Machine-learning estimates, not calculations

surrogate HSE06 gives P occupying one In site immediately neighbouring Ti occupying one In site in ZB InP (remark: shallow levels aren't counted) a thermodynamic +3/+2 level above the valence band of 0.44 eV.
surrogate HSE06 predicts that a nearest-neighbor pair of Sb substituting for Ga and a C_As substitution in zinc-blende GaAs in F-43m has a complex binding energy for total charge +1 of 0.75 eV.
ML-estimated HSE06 gives an extra, interstitial Li atom beside an As atom occupying a Si site in diamond cubic Si in Fd-3m a binding energy (positive if they attract) (between neutral defects) of 0.04 eV.
ML-HSE06 predicts that the Ca_Ge-Li_Ge complex in quartz-type GeO2 (remark: shallow levels aren't counted) has a CBM-referenced depth of ε(0/-1) of 3.43 eV.